Approximate values from a learned model for known or invented materials (not first-principles results):

Crystal  Space group  Method  Mean electron effective mass [m_e]
HfCuRbSeS2  P1  ML-r2SCAN+rVV10  0.84
PdCo2Sr2O6  Pmm2  ML-r2SCAN+U  1.69
C13H17NO  P2_1  ML-r2SCAN+rVV10  5.5
RuMoCdO6  P4_2nm  ML-r2SCAN+U  3.0
C15H15ClN4O4  P-1  ML-r2SCAN+rVV10  9.1
TaAg2RbTe4  Ama2  ML-r2SCAN+rVV10  1.48
SnBaLi2Se4  I-42m  ML-r2SCAN+rVV10  0.47
BaAcGaS4  P21/m  ML-r2SCAN+rVV10  0.61
La2PH3  P-3m1  ML-r2SCAN meta-GGA  0.44
Au2GaMn7Ca5O17  C2/m  ML-r2SCAN+U  1.09
Bi4Ni4Ti3  I-42m  ML-r2SCAN meta-GGA  1.10
CaMnF6  R-3  ML-r2SCAN meta-GGA  7.6
KCs3O2  Pmmn  ML-r2SCAN+rVV10  0.41
C8H12CaN2O8  P2_1/c  ML-r2SCAN+rVV10  7.4
KRb2Cl3  P-3m1  ML-r2SCAN+rVV10  0.44
GeWO4  Pnna  ML-HSE06 with spin-orbit coupling where it matters, over all directions  1.43
RhKRb2F6  Fm-3m  ML-r2SCAN meta-GGA  2.74
Y2SrSi3O10  P6_322  ML-r2SCAN+rVV10  0.52
Ga5P3Se2S  Pmm2  ML-r2SCAN meta-GGA  0.246
Zr2Sr2BaO7  I4/mmm  ML-r2SCAN meta-GGA  0.62
C5H16ClO5P  P-1  ML-r2SCAN+rVV10  0.99
HfYOF5  Pmc2_1  ML-r2SCAN meta-GGA  5.9
W2K3O6F3  P6_3/mmc  ML-r2SCAN meta-GGA  4.1
BiOsLiO6  P4_2nm  ML-r2SCAN meta-GGA  1.20